Surrogate-model predictions

Task: estimate the estimated r2SCAN+rVV10 result for a film of Er2O2Se(0001) on BAs(111)B.
Answer: work per unit area to separate the interface into two free surfaces 1.46 J m-2

Q: What does estimated r2SCAN+rVV10 give for a film of Li(110) on ThOTe(001) (remark: this method failed a lab check: work of separation)?
A: The work per unit area to separate the interface into two free surfaces is 1.24 J m-2.

Task: estimate the estimated r2SCAN+rVV10 result for a film of AlB2-type YSi2(11-20) on Nb(110).
Answer: work per unit area to separate the interface into two free surfaces 3.19 J m-2

Q: What does estimated r2SCAN+rVV10 give for a film of Fe(100) on Ni3Se2(10-11)?
A: The work per unit area to separate the interface into two free surfaces is 2.52 J m-2.

Task: estimate the estimated r2SCAN+rVV10 result for a film of Co2MnGa(100) on TmMg(110).
Answer: work per unit area to separate the interface into two free surfaces 3.65 J m-2

Q: What does estimated r2SCAN+rVV10 give for a film of LaMg(100) on Ir(110)?
A: The work per unit area to separate the interface into two free surfaces is 4.74 J m-2.

Task: estimate the estimated r2SCAN+rVV10 result for a film of Ta(100) on TlAgTe(001) (remark: this method failed a lab check: work of separation).
Answer: work per unit area to separate the interface into two free surfaces 2.15 J m-2

Task: estimate the estimated r2SCAN+rVV10 result for Pm-3m VIr3(111) on I41md TaP(001).
Answer: work per unit area to separate the interface into two free surfaces 5.69 J m-2

Task: estimate the estimated r2SCAN+rVV10 result for P21/c SrNb2O6(101) on P212121 BaGeO3(001).
Answer: work per unit area to separate the interface into two free surfaces 0.9 J m-2

Task: estimate the estimated r2SCAN+rVV10 result for a film of SrPd5(10-10) on Cd(0001).
Answer: work per unit area to separate the interface into two free surfaces 2.8 J m-2

Q: What does estimated r2SCAN+rVV10 give for a film of PrHg(110) on Nb5B6(010)?
A: The work per unit area to separate the interface into two free surfaces is 2.9 J m-2.

Task: estimate the estimated r2SCAN+rVV10 result for a film of NaCl(110) on Li2AgSb(110).
Answer: work per unit area to separate the interface into two free surfaces 0.45 J m-2

Q: What does estimated r2SCAN+rVV10 give for a film of W2B(101) on ScSi(010)?
A: The work per unit area to separate the interface into two free surfaces is 3.83 J m-2.

Q: What does estimated r2SCAN+rVV10 give for a film of Cu3Sn(001) on Ti(10-10)?
A: The work per unit area to separate the interface into two free surfaces is 3.25 J m-2.

Task: estimate the estimated r2SCAN+rVV10 result for P6/mmm YbSi2(11-20) on R-3m Ba2NF(01-12) (remark: this method failed a lab check: work of separation).
Answer: work per unit area to separate the interface into two free surfaces 0.56 J m-2

Q: What does estimated r2SCAN+rVV10 give for Cmcm SnSe(010) on R-3c Ga2O3(10-11)?
A: The work per unit area to separate the interface into two free surfaces is 0.63 J m-2.

Q: What does estimated r2SCAN+rVV10 give for a film of Pd2Si(0001) on TaS2(0001)?
A: The work per unit area to separate the interface into two free surfaces is 1.64 J m-2.

Task: estimate the estimated r2SCAN+rVV10 result for F-43m InSb(110) on I4/mmm Li2CN2(101).
Answer: work per unit area to separate the interface into two free surfaces 0.34 J m-2

Task: estimate the estimated r2SCAN+rVV10 result for Im-3m Na(100) on Pm-3m LuPd(110).
Answer: work per unit area to separate the interface into two free surfaces 0.88 J m-2

Q: What does estimated r2SCAN+rVV10 give for a film of NbAs(001) on Mo3B2(201)?
A: The work per unit area to separate the interface into two free surfaces is 4.71 J m-2.

Task: estimate the estimated r2SCAN+rVV10 result for a film of Ag2O(100) on SiO2(100) [I-42d].
Answer: work per unit area to separate the interface into two free surfaces 2.78 J m-2

Task: estimate the estimated r2SCAN+rVV10 result for P42/nmc ZrO2(100) on C2/c Nb2O5(111).
Answer: work per unit area to separate the interface into two free surfaces 1.75 J m-2

Q: What does estimated r2SCAN+rVV10 give for a film of YZn(100) on TiGe2(010)?
A: The work per unit area to separate the interface into two free surfaces is 2.68 J m-2.

Task: estimate the estimated r2SCAN+rVV10 result for a film of Be(10-10) on Co2B(110).
Answer: work per unit area to separate the interface into two free surfaces 5.33 J m-2